All values below are estimates from a machine-learned model of what the named method would give, not calculations or measurements. Some random noise has been added.

Checked the ML-predicted r2SCAN work of separation for Ir(001) on rock salt-type LiF(110) with 3.0e14 O atoms per square centimetre where the two meet (remark: not checked against measurements) and got 0.4 J/m².
Using ML-predicted r2SCAN, we find that the segregation energy (negative when the best interface site is more stable than a site inside the semiconductor) for one Be atom in place of a host Si atom at the buried interface of TiAl-covered Si(001) (remark: an idealized interface) is about -1.71 eV.
The relaxed separation work that ML-predicted r2SCAN assigns to the Ru(0001)/ε-TaN-type TaN(11-20) junction incorporating N at a dose of 7.7e14 cm^-2 (remark: not checked against measurements) is 0.42 J/m².
The predicted total binding energy for a single AsMg3V defect in Si (Fd-3m) (remark: all defects neutral), using ML-predicted HSE06, is 6.5 eV.
Next is the vacancy-dopant cluster As2C2V in Ge (Fd-3m) (remark: all defects neutral), where ML-predicted HSE06 puts the overall binding energy at 3.5 eV.
The relaxed work of adhesion obtained with ML-predicted r2SCAN+rVV10 for an interface holding a sheet density of 3.5e14 Cl atoms per cm² between Ag(111) and Si-ended A15-type V3Si(111) (remark: this method has passed no lab check, and failed one on pairs that react) is about 0.69 J/m2.
For a film of Au(001) on delafossite-type PtCoO2(01-12) with C at 0.70 monolayer coverage at the interface (remark: not checked against measurements), the ML-predicted r2SCAN work of separation (relaxed, with the impurity staying on whichever surface gives the lower energy) is 0.07 J/m².
ML-predicted r2SCAN puts the segregation energy (final minus initial energy as the dopant leaves the semiconductor interior for the best interface site) for Mg substituting for Si located at the Si(110)/ZrSi (FeB type) boundary (remark: an idealized interface) at -2.5 eV.
Modelling a pair of adjacent defects in germanium comprising Ti at an interstitial site and interstitial Mo (remark: all defects neutral) with ML-predicted HSE06, one finds that the binding energy is 1.8 eV.
As for the Ir(001)/ZrO2(-111) (baddeleyite structure) stack with Cr impurities at 3.4e14 cm⁻² between the layers (remark: not checked against measurements), the work of separation (relaxed separated slabs minus the joined interface, per unit area, with the impurity on its preferred side) with ML-predicted r2SCAN comes out at about 1.30 J/m².
Checked the ML-predicted r2SCAN work of separation after relaxation for the Co(0001)/Li3PO4(110) (lithiophosphate structure) boundary decorated with an amount of O equivalent to 0.31 ML (remark: not checked against measurements) and got 0.2 J/m2.
